ML estimates for materials that may not exist:

With ML-DFT (r2SCAN), we obtain for a Nb<sub>3</sub>In gate on amorphous SiO<sub>2</sub> (remark: a learned potential made the glass) a work of separation W<sub>sep</sub> without relaxation of 0.6 J/m2. Calculations on gold containing dissolved nickel at 600 kelvin with ML-DFT (r2SCAN) yield a free energy of grain boundary segregation of -0.2 eV. With an ML model of a dielectric-dependent hybrid + SOC, we obtain for KTaO3/Ba0.5Pb0.5SnO3 on BaSnO3(001) (remark: this method failed a lab check) a valence band offset (KTaO<sub>3</sub> relative to Ba<sub>0.5</sub>Pb<sub>0.5</sub>SnO<sub>3</sub>) of 0.1 eV. Calculations on a (001)-oriented orthorhombic Ti<sub>4</sub>SiN<sub>2</sub> surface in Cmcm with ML-DFT (r2SCAN) yield a surface energy σ of 2.2 J/m2. Calculations on amorphous Zn–Ga–O (32 at.% Zn, 14.4 at.% Ga and 53.6 at.% O) with ML-r2SCAN+rVV10 (remark: a learned potential made the glass) yield a formation energy per atom of -1.7 eV/atom. With ML-DFT (r2SCAN), we obtain for orthorhombic RbTm<sub>2</sub>Cu<sub>3</sub>Se<sub>5</sub> in Cmcm a bulk modulus B of 54 GPa. Calculations on amorphous GeSiSb (atomic ratio Ge:Si:Sb = 18:18:64) with ML-r2SCAN+rVV10 (remark: a learned potential made the glass) yield a modulus of elasticity of 41 GPa. Calculations on a (103)-oriented tetragonal Hf<sub>3</sub>CrPt<sub>12</sub> surface in P4/mmm with ML-DFT (r2SCAN) yield a work function φ of 4.9 eV. Calculations on a (10-14)-oriented rhombohedral Ba<sub>2</sub>Pd<sub>6</sub>InSi surface in R-3m with ML-DFT (r2SCAN) yield a surface energy σ of 0.9 J/m2. With ML-DFT (r2SCAN), we obtain for tetragonal Hf<sub>3</sub>Pt<sub>12</sub>Zn in P4/mmm an E<sub>f</sub> of -1.0 eV/atom. Calculations on amorphous Hf63Co37 oxide with ML-r2SCAN with HSE06's shift (remark: a learned potential made the glass; this method failed a lab check) yield a predicted Tauc-plot optical bandgap of 4.2 eV. Calculations on LiTeO3(NO3) in Cmce with ML-r2SCAN and r2SCAN+rVV10 yield a static ε<sub>r</sub> of 8.